Surrogate-model predictions for known or invented materials (not calculations).

Ni$_{4}$Sr$_{2}$GeAs$_{3}$ in P$\bar{4}$m2
functional: ML-rev-vdW-DF2
ΔH$_{f}$: -0.7 eV atom⁻¹

Y2C2Sn in Cmmm
functional: ML-MS2
ΔH$_{f}$: -0.5 eV atom⁻¹